Estimated by a model fitted to DFT

## hexagonal BeO(101̄0)/orthorhombic SrCaSn(001) interface
ML-predicted r²SCAN+rVV10 results
work of separation: 1.03 J m-2

## hexagonal AlN(101̄0)/orthorhombic KAuO₂(011) interface
ML-predicted r²SCAN+rVV10 results
work of separation: 1.49 J m-2

## orthorhombic Ni₃B(010)/MoSi2-type TaNi₂(001) interface
ML-predicted r²SCAN+rVV10 results
work of separation: 4.83 J m-2

## R32 Ni3S2(01-12) on R-3 CaSnF6(01-12)
ML-predicted r²SCAN+rVV10 results
remark: this method failed a lab check: work of separation
work of separation: 0.5 J m-2

## trigonal La₂O₂Se(0001)/β-Zr₂N₂S(0001) interface
ML-predicted r²SCAN+rVV10 results
work of separation: 1.45 J m-2

## Im-3m Ta(110) on Immm RbO(011)
ML-predicted r²SCAN+rVV10 results
remark: this method failed a lab check: work of separation
work of separation: 0.44 J m-2

## rhombohedral HgIn(101̄4)/cubic NbO(100) interface
ML-predicted r²SCAN+rVV10 results
work of separation: 2.25 J m-2

## P-43m Cu3TaTe4(110) on Fddd Ag2SeO4(011)
ML-predicted r²SCAN+rVV10 results
work of separation: 0.73 J m-2

## tetragonal BaNb₄O₆(001)/bcc Cr(100) interface
ML-predicted r²SCAN+rVV10 results
work of separation: 2.86 J m-2

## Rh(001) bonded to ZrO₂(101) (tetragonal zirconia structure)
ML-predicted r²SCAN+rVV10 results
remark: this method failed a lab check: a work of adhesion's change between two substrates
work of separation: 1.63 J m-2

## cubic TlBr(110)/monoclinic ZrSe₃(001) interface
ML-predicted r²SCAN+rVV10 results
work of separation: 0.35 J m-2

## hexagonal Sc₅Si₃(0001)/hexagonal Si₃N₄(0001) interface
ML-predicted r²SCAN+rVV10 results
remark: this method failed a lab check: work of separation
work of separation: 4.06 J m-2

## Pm-3m HoMg(100) on Pnma PdGe(011)
ML-predicted r²SCAN+rVV10 results
work of separation: 3.13 J m-2

## P21/m ZrTe3(10-1) on Pm-3m ScPt(110)
ML-predicted r²SCAN+rVV10 results
work of separation: 1.71 J m-2

## Pm-3m TbZn(111) on Immm Li2PdO2(011)
ML-predicted r²SCAN+rVV10 results
remark: this method failed a lab check: work of separation
work of separation: 2.29 J m-2

## fcc Cu(100)/orthorhombic CaAg(111) interface
ML-predicted r²SCAN+rVV10 results
work of separation: 2.17 J m-2

## Ca(001) bonded to Al-terminated Ti₃AlC₂(0001) (312 MAX type)
ML-predicted r²SCAN+rVV10 results
remark: this method has passed no lab check, and failed one on pairs that react
work of separation: 1.68 J m-2

## cubic Yb(110)/tetragonal TaP(103) interface
ML-predicted r²SCAN+rVV10 results
work of separation: 2.17 J m-2

## cubic CoSi₂(110)/cubic LuRh₂(111) interface
ML-predicted r²SCAN+rVV10 results
work of separation: 4.26 J m-2

## cubic TiRu(100)/orthorhombic Ag₂SeO₄(001) interface
ML-predicted r²SCAN+rVV10 results
remark: this method failed a lab check: work of separation
work of separation: 5.17 J m-2

## cubic LaSb(100)/L-Mg₂NF(001) interface
ML-predicted r²SCAN+rVV10 results
remark: this method failed a lab check: work of separation
work of separation: 0.7 J m-2

## P6/mmm LaGa2(0001) on R-3c TeO3(0001)
ML-predicted r²SCAN+rVV10 results
remark: this method failed a lab check: work of separation
work of separation: 7.09 J m-2

## cubic Mo₃Ge(110)/ferroelectric orthorhombic ZrO₂(110) interface
ML-predicted r²SCAN+rVV10 results
remark: this method failed a lab check: work of separation
work of separation: 2.46 J m-2

## Im-3m Mo(110) on Ibam V6Si5(011)
ML-predicted r²SCAN+rVV10 results
work of separation: 4.36 J m-2

## rhombohedral SrCN₂(011̄2)/orthorhombic Bi₂SiO₅(110) interface
ML-predicted r²SCAN+rVV10 results
work of separation: 1.15 J m-2

## Pnma HfSi(001) on R-3m CaCN2(01-12)
ML-predicted r²SCAN+rVV10 results
remark: this method failed a lab check: work of separation
work of separation: 1.22 J m-2

## Fd-3m PrMg2(111) on R-3m Ti8C5(0001)
ML-predicted r²SCAN+rVV10 results
work of separation: 2.92 J m-2

## cubic CoGa(110)/cubic ScAl₃(100) interface
ML-predicted r²SCAN+rVV10 results
work of separation: 3.07 J m-2

## cubic MgPd(110)/CaCu5-type ThIr₅(112̄1) interface
ML-predicted r²SCAN+rVV10 results
work of separation: 3.15 J m-2

## trigonal Zr₅Te₆(101̄0)/orthorhombic PtSi(100) interface
ML-predicted r²SCAN+rVV10 results
work of separation: 1.63 J m-2

## tetragonal Hf₃Si₂(100)/orthorhombic PdSi(011) interface
ML-predicted r²SCAN+rVV10 results
work of separation: 3.46 J m-2

## rhombohedral NiS(101̄1)/tetragonal Mn₂Au(110) interface
ML-predicted r²SCAN+rVV10 results
work of separation: 2.06 J m-2